Compound  Method  Remark  Result
Zn<sub>0.0625</sub>Mg<sub>0.9375</sub>S<sub>0.5625</sub>Se<sub>0.4375</sub>–GaAs<sub>0.875</sub>Sb<sub>0.125</sub> heterointerface on AlSb(001)  ML-HSE06 + SOC  this method failed a lab check  valence band offset ΔE<sub>v</sub> (positive if lower in GaAs<sub>0.875</sub>Sb<sub>0.125</sub>) -2.0 eV
GaAs<sub>0.5</sub>Sb<sub>0.5</sub>–In<sub>0.125</sub>Al<sub>0.875</sub>As<sub>0.625</sub>Sb<sub>0.375</sub> heterointerface on InAs<sub>0.5625</sub>P<sub>0.4375</sub>(110)  ML-HSE06 + SOC  this method failed a lab check  valence band offset ΔE<sub>v</sub> (positive if lower in In<sub>0.125</sub>Al<sub>0.875</sub>As<sub>0.625</sub>Sb<sub>0.375</sub>) 0.4 eV
Zn<sub>0.5625</sub>Cd<sub>0.4375</sub>Se–Zn<sub>0.4375</sub>Cd<sub>0.1875</sub>Mg<sub>0.375</sub>S<sub>0.375</sub>Se<sub>0.625</sub> heterointerface on InP(001)  ML-HSE06 + SOC  this method failed a lab check  valence band offset ΔE<sub>v</sub> (positive if lower in Zn<sub>0.4375</sub>Cd<sub>0.1875</sub>Mg<sub>0.375</sub>S<sub>0.375</sub>Se<sub>0.625</sub>) 0.4 eV
In<sub>0.3125</sub>Ga<sub>0.6875</sub>As<sub>0.4375</sub>P<sub>0.5625</sub>–Zn<sub>0.25</sub>Mg<sub>0.75</sub>Se<sub>0.75</sub>Te<sub>0.25</sub> heterointerface on Ge(110)  ML-HSE06 + SOC  this method failed a lab check  valence band offset ΔE<sub>v</sub> (positive if lower in Zn<sub>0.25</sub>Mg<sub>0.75</sub>Se<sub>0.75</sub>Te<sub>0.25</sub>) 0.7 eV
In<sub>0.1875</sub>Al<sub>0.75</sub>Ga<sub>0.0625</sub>As–In<sub>0.25</sub>Ga<sub>0.75</sub>P heterointerface on GaAs<sub>0.6875</sub>Sb<sub>0.3125</sub>(001)  ML-HSE06 + SOC  this method failed a lab check  valence band offset ΔE<sub>v</sub> (positive if lower in In<sub>0.25</sub>Ga<sub>0.75</sub>P) -0.2 eV
GaAs0.625Sb0.375/In0.3125Ga0.6875As on GaSb(110)  ML-HSE06 + SOC  this method failed a lab check  valence band offset ΔE<sub>v</sub> (positive if lower in In<sub>0.3125</sub>Ga<sub>0.6875</sub>As) 0.2 eV
In<sub>0.9375</sub>Ga<sub>0.0625</sub>As<sub>0.9375</sub>Sb<sub>0.0625</sub>–AlP heterointerface on In<sub>0.875</sub>Al<sub>0.125</sub>As(001)  ML-HSE06 + SOC  this method failed a lab check  valence band offset ΔE<sub>v</sub> (positive if lower in AlP) 0.5 eV
Al<sub>0.75</sub>Ga<sub>0.25</sub>N–In<sub>0.25</sub>Al<sub>0.6875</sub>Ga<sub>0.0625</sub>N heterointerface on AlN(0001)  ML-HSE06 + SOC  this method failed a lab check  valence band offset ΔE<sub>v</sub> (positive if lower in In<sub>0.25</sub>Al<sub>0.6875</sub>Ga<sub>0.0625</sub>N) -0.6 eV
Al<sub>0.0625</sub>Ga<sub>0.9375</sub>As<sub>0.1875</sub>Sb<sub>0.8125</sub>–In<sub>0.5625</sub>Ga<sub>0.4375</sub>Sb heterointerface on In<sub>0.5625</sub>Ga<sub>0.4375</sub>Sb(110)  ML-HSE06 + SOC  this method failed a lab check  valence band offset ΔE<sub>v</sub> (positive if lower in In<sub>0.5625</sub>Ga<sub>0.4375</sub>Sb) 0.0 eV
In0.1875Ga0.8125Sb/Hg0.25Cd0.75Se on Zn0.625Cd0.375Te(001)  ML-HSE06 + SOC  this method failed a lab check  valence band offset ΔE<sub>v</sub> (positive if lower in Hg<sub>0.25</sub>Cd<sub>0.75</sub>Se) 1.1 eV
In0.3125Al0.6875N/In0.125Al0.375Ga0.5N on GaN(0001)  ML-HSE06 + SOC  this method failed a lab check  valence band offset ΔE<sub>v</sub> (positive if lower in In<sub>0.125</sub>Al<sub>0.375</sub>Ga<sub>0.5</sub>N) 0.1 eV
Zn<sub>0.875</sub>Mg<sub>0.125</sub>S<sub>0.9375</sub>Te<sub>0.0625</sub>–Hg<sub>0.125</sub>Zn<sub>0.875</sub>S heterointerface on Zn<sub>0.9375</sub>Mg<sub>0.0625</sub>S(110)  ML-HSE06 + SOC  this method failed a lab check  valence band offset ΔE<sub>v</sub> (positive if lower in Hg<sub>0.125</sub>Zn<sub>0.875</sub>S) 0.2 eV